R-3m KNdS2(0001) on Fd-3m HfMo2(110) was studied in ML-r2SCAN+rVV10 (remark: this method failed a lab check), where its work of separation (WoS) equals 0.64 J m⁻².
Within ML-r2SCAN+rVV10 with HSE06 band edges, a missing sulfur atom in Ga3AsS3 (space group P63/mmc, #194) (growth conditions most conducive to defect formation) (remark: further charges may be stable) is found to have a midgap formation energy of 1.17 eV.
V2P5Pd2N5 (space group P3m1) was studied in ML-r2SCAN meta-GGA, where its E_form equals -0.63 eV atom⁻¹.
SiO2-Ta2O5-Y2O3 glass (molar ratio 78:11:11) was studied in ML-HSE06 hybrid DFT (remark: a learned potential made the glass), where its predicted E_g including tail states equals 5.29 eV.
a WP2 (010) (Cmc21)/BiOBr (001) (P4/nmm) junction was studied in ML-r2SCAN+rVV10 (remark: this method failed a lab check), where its work of separation (WoS) equals 0.24 J m⁻².
β-Al0.25In0.5Ga1.25O3/β-Al0.75Ga1.25O3 on β-Ga2O3(010) was studied in an ML model of a dielectric-dependent hybrid + SOC (remark: this method failed a lab check), where its ΔE_v (β-Al0.25In0.5Ga1.25O3 relative to β-Al0.75Ga1.25O3) equals 0.12 eV.
Within ML-r2SCAN meta-GGA, the (001) TiAg2Au surface (space group P4/nmm, #129) is found to have a surface formation energy of 0.99 J m⁻².
Within ML-r2SCAN meta-GGA, NaBa2ReN4 (space group P21/m) (remark: without LO-TO splitting) is found to have a maximum zone-center phonon frequency (no LO-TO splitting) of 946 cm^-1.
SrIF (space group P21/m) was studied in ML-HSE06 hybrid DFT, where its predicted VBM–CBM gap equals 5.02 eV.
Ra2Sr3YPa6NbO24 (space group Pn-3, #201) was studied in ML-HSE06 hybrid DFT, where its predicted VBM–CBM gap equals 4.61 eV.
The (001) surface of TiCaSe (space group P4/nmm) was studied in ML-RPBE, where its E_ads(O) from RPBE equals -1.41 eV.
Ba3Ca2Co3As3N4 (space group P1, #1) was studied in ML-r2SCAN meta-GGA (remark: without LO-TO splitting), where its maximum zone-center phonon frequency (no LO-TO splitting) equals 905 cm^-1.
Within ML-r2SCAN+rVV10 with HSE06 band edges, a film of TiSb2 (112) (I4/mcm) on MgPSe3 (0001) (R-3) (remark: this method failed a lab check) is found to have an n-type Schottky barrier height of 1.05 eV.
Within ML-r2SCAN+rVV10, amorphous C33B29N26Si12 at 2.586 g/cm³ (remark: a learned potential made the glass) is found to have a tensile modulus of 259 GPa.
Within ML-r2SCAN+rVV10, In and Pm on each other's sites in Pm2InTe (space group Cmcm) (charge: 0) is found to have a defect formation energy E_form of a closely spaced antisite pair of 3.48 eV.
Y2Sc2Te3Se3 (space group P-3m1) was studied in ML-HSE06 hybrid DFT, where its predicted VBM–CBM gap equals 1.35 eV.